Machine-learning estimates, not calculations

[ML-r2SCAN] polar orthorhombic HfO2, W on interstitial sites in the +4 charge state: diffusion barrier = 2.56 eV